Approximate values: calculated results with some random noise added.

Modelling the $\mathrm{C_{O}}$-$\mathrm{Mg_{Hf}}$ associate in HfZrO$_{4}$ (HZO) (Pc, an ordered alloy) with approximate r²SCAN, one finds that the metastable transition level (3−/4−) above E$_{v}$ is 2.96 eV.
Checked the approximate HSE06 E$_{bind}$ (isolated defects minus complex) for ($\mathrm{C_{N}}$-$\mathrm{V_{Al}}$)[4+] formed from $\mathrm{C_{N}}$[3+] + $\mathrm{V_{Al}}$[+] for the $\mathrm{C_{N}}$-$\mathrm{V_{Al}}$ associate in w-aluminum nitride (remark: C_N–v_Al(+4) can rearrange into a lower defect; C_N–v_Al(+4) may not be converged; C_N–v_Al can rearrange into a lower defect; v_Al can rearrange into a lower defect) and got 7.30 eV.
The approximate HSE06 functional places the E$_{bind}$ (isolated defects minus complex) for neutral pair from neutral constituents for Al on Ga's site next to B on Ga's site in wurtzite GaN (P63mc) at -0.31 eV.
For reference, the approximate r²SCAN work per unit area to separate the interface without relaxation for crystalline W$_{3}$ZrN$_{4}$ on top of a-HfSiO$_{4}$, with 2 O/nm² at the interface (remark: a learned potential made the glass) is 1.71 J m-2.
